Every entry in this file is a machine-learned estimate of what the listed functional would return, not a calculated or measured result. Some random noise has been added.

The predicted pair binding energy (energy of the isolated neutral defects minus that of the neutral pair) for P at a site normally held by O immediately neighbouring the Ba-on-Al substitution in LaAlO3, using ML-predicted HSE06, is 1.35 eV.
The entry for a vacant P site and Bi on the P sublattice on neighbouring sites in InP records the ML-predicted HSE06 neutral binding energy (referenced to the two isolated neutral defects, positive if pairing is favoured) as about 0.9 eV.
Here the neutral complex binding energy for Bi occupying one P site in the first coordination shell of an extra N atom between lattice sites in zinc-blende InP is given by ML-predicted HSE06 as 0.4 eV.
With exchange and correlation described by ML-predicted HSE06, the defect-pair binding energy (all species neutral, positive for attraction) for the nearest-neighbour pair of Br substituting for O and the Fe_i defect in α-quartz SiO2 is -0.41 eV.
In ML-predicted HSE06, the pair binding energy associated with the 1NN complex of one Zr atom in place of a host Mg atom with the Fe-on-Mg substitution in MgO (Fm-3m) (remark: all defects neutral) is about 1.9 eV.
The ML-predicted HSE06 number for the complex binding energy (sum of the two neutral formation energies minus that of the neutral pair) of monolayer MoSe2 with a single H atom replacing Se sitting right next to an extra Li atom on the monolayer is about 1.6 eV.
Note that the ML-predicted HSE06 neutral complex binding energy for the Zn monovacancy and Na on the Zn sublattice on neighbouring sites in ZnSe (F-43m) is 0.68 eV.
